Machine-learning estimates, not calculations

With ML-estimated r2SCAN+rVV10, we obtain for Fm-3m ErSb(100) on F-43m NiMnSb(110) a separation work of 1.51 J/m^2.

Calculations on the Sc (0001)/Ta<sub>2</sub>Si (112) (CuAl2 type) interface with ML-estimated r2SCAN+rVV10 (remark: this method has passed no lab check, and failed one on pairs that react) yield an ideal work of separation (W<sub>sep</sub>) of 3.78 J/m^2.

Calculations on V<sub>2</sub>O<sub>5</sub> (001)/monoclinic Ga<sub>2</sub>O<sub>3</sub> (100) with ML-estimated r2SCAN+rVV10 yield a separation work of 0.18 J/m^2.

With ML-estimated r2SCAN+rVV10, we obtain for BaO (100)/BeTe (100) a separation work of 1.75 J/m^2.

Calculations on P63/mmc Ru(0001) on P63mc InN(0001)B with ML-estimated r2SCAN+rVV10 (remark: this method failed a lab check: work of separation) yield a separation work of 3.38 J/m^2.

With ML-estimated r2SCAN+rVV10, we obtain for P21/m ZrSe3(101) on Pnma GeS(100) a separation work of 0.3 J/m^2.

Calculations on YGa<sub>2</sub> (0001)/CoSi (111) with ML-estimated r2SCAN+rVV10 yield a separation work of 3.27 J/m^2.

Calculations on TiN (100)/V<sub>3</sub>Sb (100) with ML-estimated r2SCAN+rVV10 yield a separation work of 2.82 J/m^2.

Calculations on SrRuO<sub>3</sub> (010)/BaPd (010) with ML-estimated r2SCAN+rVV10 yield a separation work of 2.65 J/m^2.

With ML-estimated r2SCAN+rVV10, we obtain for PbF<sub>2</sub> (111)/CaZnF<sub>4</sub> (112) a separation work of 0.67 J/m^2.

With ML-estimated r2SCAN+rVV10, we obtain for Tb (10-10)/Ti<sub>3</sub>SiC<sub>2</sub> (0001) a separation work of 3.63 J/m^2.

Calculations on Fd-3m MgCu2(111) on P6/mmm TaB2(10-11) with ML-estimated r2SCAN+rVV10 yield a separation work of 2.98 J/m^2.